Approximate values from a learned model.

When V_O migration in In2MgO6Sn (No. 146) (ion charge: -2, path: the easiest) is calculated with ML-HSE06 on a learned potential's paths, the diffusion energy barrier is 1.18 eV.
We ran ML-r2SCAN on Al4LuMn2 (No. 139) and found that its estimated band-gap energy is 0.00 eV.
When Y3CoO6 (Cmc21) is calculated with ML-r2SCAN+U, the enthalpy of formation is -3.27 eV atom⁻¹.
We ran ML-r2SCAN on Y3AgN (Im-3m) and found that its estimated band-gap energy is 0.00 eV.
When the 1L PdS2/Mg (0001) interface is calculated with ML-r2SCAN+rVV10, the unrelaxed separation energy per unit area is 2.98 J/m².
We ran an ML model of a dielectric-dependent hybrid + SOC on KNbO3/KTa0.75Nb0.25O3 on SrZr0.25Ti0.75O3(001) (remark: this method failed a lab check) and found that its conduction band lineup (KTa0.75Nb0.25O3 measured from KNbO3) is 0.44 eV.
We ran ML-r2SCAN+rVV10 with HSE06 band edges on monoclinic LaTaO4 (001)/hexagonal Mg3BN3 (10-10) and found that its valence band lineup (LaTaO4 measured from Mg3BN3) is -2.23 eV.
When the GaAs0.3125Sb0.6875/Al0.8125Ga0.1875As heterojunction, strained to GaAs (001) is calculated with ML-HSE06 + SOC (remark: this method failed a lab check), the valence band lineup (GaAs0.3125Sb0.6875 measured from Al0.8125Ga0.1875As) is 1.36 eV.